Learned estimates of DFT results for possibly hypothetical materials (not calculations).

Co3B3Ir (P63/m, no. 176)
functional: ML-r2SCAN
highest plasma frequency ωp in any direction: 2.8 eV

CaC2O2P2 (R3c, no. 161)
functional: ML-r²SCAN shifted to the HSE06 gap
long-wavelength refractive index: 2.1

Os (0001) deposited on SiO2 (001) (α-cristobalite type)
functional: ML-r²SCAN+rVV10
remark: this method failed a lab check
wetting angle θ: 112 deg

SrCaCo(PO4)2 (P-1)
functional: ML-r²SCAN+U
splitting between the lowest CB and the next like-spin CB: 0.0 eV

Sc2NiPt3Ge4 (P-4m2, no. 115)
functional: ML-r2SCAN
imaginary relative permittivity (2nk) at 633 nm: 16

Al2Fe2NiAg2O8 (P1)
functional: ML-r²SCAN+U shifted to the HSE06 gap
refractive index for 589 nm light polarised parallel to the c-axis: 2.1

RbBaAs (Pnma, no. 62)
functional: ML-r²SCAN+rVV10
hole mass parallel to the c-axis: 1.5 mₑ

SrNiC2 (P4/nmm, no. 129), neutral missing strontium atom (v_Sr), strontium-rich environment
functional: ML-r2SCAN
change in total magnetization: 0.0 Bohr magnetons